Surrogate-model predictions

compound & case & functional & result \\
\hline
alpha-Al2O3 & C on O's site next to Li on Al's site & ML-estimated HSE06 & pair binding energy for a Fermi level at the conduction band's bottom -1.49 eV \\
3C-SiC & nearest-neighbour pair of B substituting for Si and a single Cl interstitial & surrogate HSE06 & binding energy of the pair in charge state 0 2.03 eV \\
monoclinic HfO2 & sodium on the hafnium site beside calcium on the hafnium site & ML-estimated HSE06 & reaction energy gain for Ca_Hf(0) + Na_Hf(-1) → Ca_Hf–Na_Hf(-1) 1.14 eV \\
wurtzite GaN & Sn on the Ga site paired with Ti replacing a Ga atom & surrogate HSE06 & charge-neutral pair binding energy 0.05 eV \\
silicon & Pd on Si's site next to Sb on Si's site & ML-HSE06 & defect-pair binding energy for Pd_Si(0) + Sb_Si(+1) → Pd_Si–Sb_Si(+1) 0.23 eV \\
monoclinic ZrO2 & 1NN complex of Ba substituting for Zr with Sb substituting for Zr & ML-predicted HSE06 & association energy for Ba_Zr(+1) + Sb_Zr(+1) → Ba_Zr–Sb_Zr(+2) 0.34 eV \\